{"formula": "ZnO(0001)–Mo2B interface", "xc": "ML-r2SCAN meta-GGA", "specific interfacial energy [J/m^2]": 1.25}
{"formula": "In2AsP(001)–Cr3Si interface", "xc": "ML-r2SCAN meta-GGA", "specific interfacial energy [J/m^2]": 1.71}
{"formula": "Ga2AsP(110)–Mo5Si3 interface", "xc": "ML-r2SCAN meta-GGA", "specific interfacial energy [J/m^2]": 1.55}
{"formula": "AlGaN2(0001)–Ti2Ga interface", "xc": "ML-r2SCAN meta-GGA", "specific interfacial energy [J/m^2]": -0.62}
{"formula": "ZnO(000-1)–CaGe interface", "xc": "ML-r2SCAN meta-GGA", "specific interfacial energy [J/m^2]": -2.59}
{"formula": "ZnO(0001)–Zr2Si interface", "xc": "ML-r2SCAN meta-GGA", "specific interfacial energy [J/m^2]": -4.33}
{"formula": "O-terminated diamond(001)–Au3Cu interface", "xc": "ML-r2SCAN meta-GGA", "specific interfacial energy [J/m^2]": -0.62}
{"formula": "Si(001)–Lu interface, with B segregated at the interface", "xc": "ML-r2SCAN meta-GGA", "specific interfacial energy [J/m^2]": -1.43}
{"formula": "Si(001)–ZrW2 interface, with Ge segregated at the interface", "xc": "ML-r2SCAN meta-GGA", "specific interfacial energy [J/m^2]": 0.15}
{"formula": "β-Ga2O3(100)–ScPt interface", "xc": "ML-r2SCAN meta-GGA", "specific interfacial energy [J/m^2]": -3.23}
{"formula": "CdZnTe2(001)–WSi2 interface", "xc": "ML-r2SCAN meta-GGA", "specific interfacial energy [J/m^2]": 2.09}
{"formula": "GaN(0001)–NiZn interface", "xc": "ML-r2SCAN meta-GGA", "specific interfacial energy [J/m^2]": 1.47}
{"formula": "AlGaN2(000-1)–LuSi interface", "xc": "ML-r2SCAN meta-GGA", "specific interfacial energy [J/m^2]": 0.22}
{"formula": "InAs(110)–Ta2Co interface", "xc": "ML-r2SCAN meta-GGA", "specific interfacial energy [J/m^2]": 0.78}
{"formula": "Si(110)–YAu interface, with In segregated at the interface", "xc": "ML-r2SCAN meta-GGA", "specific interfacial energy [J/m^2]": 0.39}
{"formula": "InAlAs2(110)–Er interface", "xc": "ML-r2SCAN meta-GGA", "specific interfacial energy [J/m^2]": -2.94}